Machine-learning estimates, not calculations

Calculations on Fm-3m PbTe(100) on R-3 MgPSe3(0001) with ML-estimated r²SCAN+rVV10 yield an interfacial work of separation of 0.28 J/m².

Calculations on a V8N(100)/Tc(0001) stack with ML-estimated r²SCAN+rVV10 yield an interfacial work of separation of 5.66 J/m².

With ML-estimated r²SCAN+rVV10, we obtain for P21/c Sr2B2O5(001) on Immm LiC(101) an interfacial work of separation of 0.89 J/m².

With ML-estimated r²SCAN+rVV10, we obtain for P6222 NbSi2(10-10) on Pm-3m LaSn3(110) an interfacial work of separation of 2.4 J/m².

Calculations on a RbTmO2(10-14)/hexagonal CdSe(11-20) stack with ML-estimated r²SCAN+rVV10 yield an interfacial work of separation of 0.6 J/m².

Calculations on P-6m2 NbN(10-11) on Im-3m Nb(110) with ML-estimated r²SCAN+rVV10 yield an interfacial work of separation of 4.39 J/m².

With ML-estimated r²SCAN+rVV10, we obtain for the interface between Cr(110) and TiC(110) (rock salt structure) (remark: this method has passed no lab check, and failed one on pairs that react) an interfacial work of separation of 4.75 J/m².

Calculations on a Cr5B3(001)/BiGaO3(001) stack with ML-estimated r²SCAN+rVV10 (remark: this method failed a lab check: work of separation) yield an interfacial work of separation of 2.66 J/m².